Li2MgNiO4 in P2/c, monoclinic; ML-r2SCAN; compression modulus 133 GPa
K2LiAs3O9 in Pn-3, cubic; ML-HSE06; high-frequency dielectric constant 2.72
ZrCuSb in P63mc; ML-r2SCAN; estimated band gap 0.00 eV
Sr3BeSiGeAs6 in Cc, monoclinic; ML-HSE06; estimated band gap 1.13 eV
a-SiO2/(Pa,Ga)Ox/a-HfO2 (Pa:Ga = 75:25 in the interlayer); ML-r2SCAN (remark: a learned potential made the glass; this method failed a lab check; the HfO2 is largely crystalline); Vth shift -0.133 V
La2Ni4MoGe3 in P-4m2, tetragonal; ML-r2SCAN; plasma frequency ωp 2.66 eV
a-SiO2/(Te,Gd)Ox/a-HfO2 (Te:Gd = 75:25 in the interlayer); ML-r2SCAN (remark: a learned potential made the glass; this method failed a lab check; the HfO2 is largely crystalline); Vth shift -0.711 V
amorphous Ta35Sb34Sc25Al6 oxynitride with 23% N; ML-HSE06 (remark: a learned potential made the glass); estimated bandgap with tail states 3.38 eV